{"formula": "rhombohedral Ca4N2HBr", "sg": "R-3m", "case": "at a temperature of 300 K", "xc": "ML-r2SCAN", "κ_L [W/m-K]": 6}
{"formula": "Ra5Sb2O2", "sg": "P-4m2", "case": "at 300 K", "xc": "ML-r²SCAN+rVV10", "κ_L [W/m-K]": 0.9}
{"formula": "cubic SbRhTe", "sg": "P213", "case": "at a temperature of 300 K", "xc": "ML-r2SCAN", "κ_L [W/m-K]": 15}
{"formula": "Cu4Hg2Bi2SeS6O", "sg": "P-1", "case": "at 300 K", "xc": "ML-r2SCAN", "κ_L [W/m-K]": 0.7}
{"formula": "tetragonal ZnGa2GeAs4", "sg": "P-42c", "case": "at a temperature of 300 K", "xc": "ML-r²SCAN+rVV10", "κ_L [W/m-K]": 26}
{"formula": "tetragonal NiIn2SnP4", "sg": "I-42m", "case": "at a temperature of 300 K", "xc": "ML-r2SCAN", "κ_L [W/m-K]": 21}
{"formula": "monoclinic ThWO4(IO3)", "sg": "P21/c", "case": "at a temperature of 300 K", "xc": "ML-r2SCAN", "κ_L [W/m-K]": 1.8}
{"formula": "monoclinic ZnMoS4", "sg": "P2/c", "case": "at a temperature of 300 K", "xc": "ML-r2SCAN", "κ_L [W/m-K]": 3.5}
{"formula": "monoclinic Ba2SrTeO6", "sg": "C2/m", "case": "at a temperature of 300 K", "xc": "ML-r2SCAN", "κ_L [W/m-K]": 1.0}
{"formula": "triclinic Mn2FeNbO6", "sg": "P1", "case": "at a temperature of 300 K", "xc": "ML-r²SCAN+U", "κ_L [W/m-K]": 5}
{"formula": "Ra2Mg2P2O", "sg": "I4/mmm", "case": "at 300 K", "xc": "ML-r²SCAN+rVV10", "κ_L [W/m-K]": 5}
{"formula": "trigonal Ba3Ca2Zn2As4", "sg": "P-3m1", "case": "at a temperature of 300 K", "xc": "ML-r²SCAN+rVV10", "κ_L [W/m-K]": 1.9}
{"formula": "monoclinic Ra3In12AsSe23", "sg": "C2/m", "case": "at a temperature of 300 K", "xc": "ML-r²SCAN+rVV10", "κ_L [W/m-K]": 0.5}
{"formula": "tetragonal Eu2BeGe2O7", "sg": "P-421m", "case": "at a temperature of 300 K", "xc": "ML-r²SCAN+U", "κ_L [W/m-K]": 1.9}
{"formula": "monoclinic Cu2Be13Te14", "sg": "Pm", "case": "at a temperature of 300 K", "xc": "ML-r²SCAN+rVV10", "κ_L [W/m-K]": 6}
{"formula": "orthorhombic Ca(VO)2(SO4)2", "sg": "Fdd2", "case": "at a temperature of 300 K", "xc": "ML-r²SCAN+U", "κ_L [W/m-K]": 2.4}